Estimated by a model fitted to DFT

Crystal & Symmetry & Case & Method & Remark & Result \\
\hline
diamond (carbon) & - & substitutional Cl next to substitutional I (Cl_C–I_C) & ML-DFT-HSE06 & shallow levels aren't counted & E_c − ε(0/-1) 1.12 eV \\
hexagonal boron nitride & - & K-on-B substitution next to the C interstitial (K_B–C_i) & ML-predicted DFT-HSE06 & shallow levels aren't counted & E_c − ε(+1/0) 3.69 eV \\
wurtzite BeO & P63mc & Mo on Be's site next to Y on Be's site & ML-predicted DFT-HSE06 & shallow levels aren't counted & E_c − ε(-2/-3) 0.45 eV \\
4H-silicon carbide & P63mc & C interstitial next to the Cu interstitial (C_i–Cu_i) & surrogate DFT-HSE06 & shallow levels aren't counted & E_c − ε(0/-1) 1.07 eV \\
monoclinic ZrO2 & P21/c & Be on Zr's site next to N on O's site & estimated DFT-HSE06 & shallow levels aren't counted & E_c − ε(+3/+2) 3.64 eV \\
wurtzite GaN & P63mc & vacancy of Ga next to interstitial vanadium (V, which isn't a vacancy) & ML-DFT-HSE06 & shallow levels aren't counted & E_c − ε(0/-1) 0.74 eV \\
monoclinic hafnium oxide & - & Ca-on-Hf substitution next to a Fe-on-Hf substitution (Ca_Hf–Fe_Hf) & estimated DFT-HSE06 & shallow levels aren't counted & E_c − ε(-2/-3) 3.89 eV \\
fluorite calcium fluoride & - & Cd-on-Ca substitution next to an O-on-F substitution (Cd_Ca–O_F) & ML-predicted DFT-HSE06 & shallow levels aren't counted & E_c − ε(-1/-3) 0.39 eV \\